monolayer WSi2N4 on ZrN(100) by ML-r²SCAN+rVV10 -> unrelaxed work of separation 0.61 J/m²
TiMo3B8 (space group P-6m2) by ML-r2SCAN -> plasma frequency 5.31 eV
Hf2ON2 (space group I4/mmm), point defect Al_Hf, under the most favorable growth conditions for the defect by ML-r²SCAN with HSE06 band edges (remark: further charges may be stable) -> formation energy with Fermi level in mid gap 2.65 eV
Ti3CS (space group Cmcm) by ML-PBEsol -> shear modulus 108 GPa
LaScO3/BiAl0.25Sc0.75O3 on LaAl0.75Sc0.25O3(001) by an ML model of a dielectric-dependent hybrid + spin-orbit coupling (remark: this method failed a lab check) -> hole barrier from the first layer into the second -1.01 eV
ScTi2N3 (space group Ima2), (010) slab by ML-r2SCAN -> surface energy 1.43 J/m²
melt-quenched amorphous La0.65Hf0.35O1.675 by ML-r²SCAN+rVV10 (remark: a learned potential made the glass) -> formation energy -3.74 eV/atom
RbK2Ta(O2)4 (space group I-42m) by ML-HSE06 -> electronic permittivity 2.44
Cs2Ag2PaTe4 (space group C2/m), T = 300 K by ML-r²SCAN+rVV10 -> isotopically pure lattice thermal conductivity 0.67 W/(m K)
crystalline Sb on amorphous HfSiO4 by ML-r2SCAN (remark: a learned potential made the glass) -> unrelaxed work of separation 0.15 J/m²
Y3Mg5Si2 (space group P4/mbm) by ML-r2SCAN -> formation energy -0.33 eV per atom
CrPd14Sn (space group P4/mmm) by ML-r2SCAN -> shear modulus 47.9 GPa
bilayer Nb3FeSe8 by ML-r²SCAN+rVV10 (remark: this method failed a lab check) -> work of separation 0.350 J/m²
BeZr/amorphous zirconia by ML-r2SCAN (remark: a learned potential made the glass) -> unrelaxed work of separation 4.09 J/m²
Ca2SrTiO6 (space group P21/c) by ML-HSE06 -> estimated band gap 4.11 eV
corundum-structured alumina(01−12) with a calcium(111) overlayer by ML-r²SCAN+rVV10 (remark: this method failed a lab check) -> work of separation 1.46 J/m²
Cd2GaSbS2 (space group R3m) by ML-r²SCAN+rVV10 -> shear modulus 21.8 GPa
crystalline WZr/amorphous alumina, with 7 O/nm² at the interface by ML-r2SCAN (remark: a learned potential made the glass) -> unrelaxed work of separation 2.47 J/m²
Mn2Mo3O8 (space group P63mc), manganese vacancy hopping, ion charge: 2, path: the easiest by ML-HSE06 on a learned potential's paths -> migration barrier 0.97 eV
PdSi (palladium monosilicide) (space group Pnma), silicon hopping between interstitial positions, path: the easiest by ML-r²SCAN on a learned potential's paths -> migration barrier 0.65 eV
Pa2Rh2Ge (space group C2/c) by ML-r2SCAN -> plasma frequency 2.07 eV
NaBH4 (space group P42/nmc), Ca on Na's site by ML-DD-RSH-CAM (remark: further charges may be stable) -> transition level above valence band (0/-1) 8.85 eV
SrZnSiO4 (space group Pnma), temperature: 300 by ML-r2SCAN -> mean lattice thermal conductivity with one isotope of each element at 300 K by the Boltzmann equation in r2SCAN 3.6 W/(m K)
HfInGa2As2 (space group Imm2) by ML-r2SCAN -> estimated band gap 0.00 eV